Machine-learning estimates, not calculations

{"compound": "zinc-blende GaAs", "space_group": "F-43m", "system": "one S atom in place of a host As atom directly beside a single Fe atom replacing Ga", "method": "surrogate HSE06", "remark": "shallow levels aren't counted", "(+1/0) level measured from the valence band maximum [eV]": 0.04}
{"compound": "4H-SiC", "system": "Ge on C's site next to Si on C's site", "method": "ML-predicted HSE06", "charge-neutral pair binding energy [eV]": -0.14}
{"compound": "monoclinic ZrO2", "system": "V_O-Cr_i pair", "method": "ML-HSE06", "binding energy (positive if they attract) (v_O(+1) + Cr_i(0) → v_O–Cr_i(+1)) [eV]": 1.26}
{"compound": "alpha-quartz SiO2", "space_group": "P3221", "system": "interstitial H atom in the first coordination shell of a single Ag atom replacing Si", "method": "ML-estimated HSE06", "remark": "shallow levels aren't counted", "-1/-2 thermodynamic level (from VBM) [eV]": 3.8}
{"compound": "wurtzite BeO", "system": "C_O-V_O pair", "method": "ML-estimated HSE06", "binding energy for C_O(0) + v_O(+2) → C_O–v_O(+2) [eV]": 0.78}
{"compound": "cuprite Cu2O", "system": "W on Cu's site next to interstitial H", "method": "ML-estimated HSE06", "energy gain upon W_Cu(+1) + H_i(0) → W_Cu–H_i(+1) [eV]": 0.27}
{"compound": "silicon", "system": "interstitial C as a nearest neighbour of one Si atom in an interstitial position", "method": "surrogate HSE06", "remark": "shallow levels aren't counted", "thermodynamic charge transition level (+1/0) from the valence band [eV]": 0.57}
{"compound": "Hf0.5Zr0.5O2 in hafnia's polar orthorhombic form, with Hf and Zr in alternate (001) planes", "system": "nearest-neighbour pair of a single Sc atom replacing Zr and O at an interstitial site", "method": "surrogate HSE06", "remark": "shallow levels aren't counted", "transition level above valence band (-1/-3) [eV]": 2.46}
{"compound": "diamond-cubic Ge", "system": "O on Ge's site next to interstitial N", "method": "estimated HSE06", "energy released by the reaction O_Ge(+1) + N_i(0) → O_Ge–N_i(+1) [eV]": 2}
{"compound": "diamond (C)", "system": "substitutional Br on the C sublattice next to Ga replacing a C atom", "method": "ML-HSE06", "neutral-state association energy [eV]": 4.68}
{"compound": "wurtzite ZnO", "system": "first-neighbour pair formed by an extra H atom between lattice sites and an extra Cu atom between lattice sites", "method": "ML-estimated HSE06", "remark": "shallow levels aren't counted", "+2/0 ionization level above the VBM [eV]": 2.46}
{"compound": "wurtzite AlN", "system": "P on N moving with a neighbouring V_N [+3]", "method": "estimated r2SCAN", "hopping barrier for long-range diffusion [eV]": 3.12}
{"compound": "2H-MoS2", "space_group": "P63/mmc", "system": "Si occupying one Mo site in the first coordination shell of C at a site normally held by S", "method": "estimated HSE06", "binding energy associated with C_S(0) + Si_Mo(0) → C_S–Si_Mo(0) [eV]": 0.81}
{"compound": "cubic Sc2O3", "system": "F_O-Cu_i pair", "method": "estimated HSE06", "pair binding energy at total charge 0 [eV]": 0.92}
{"compound": "zinc-blende SiGe", "space_group": "F-43m", "system": "Sb on Si's site next to vanadium (V, which isn't a vacancy) on Ge's site, an ordered alloy", "method": "surrogate hybrid DFT (HSE06)", "pair binding energy (E_F at midgap, isolated defects minus complex) [eV]": 0.82}
{"compound": "theta-Al2O3", "space_group": "C2/m", "system": "K substituting for Al adjacent to the Mn_i defect", "method": "ML-HSE06", "remark": "shallow levels aren't counted", "transition level above valence band (+2/+1) [eV]": 1.05}